1. LaTi3Nb2Sn5Pd2 (No. 6): ML-r²SCAN bulk modulus 111 GPa
2. Sr35Sn18Pt2Rh (No. 5): ML-r²SCAN bulk modulus 29 GPa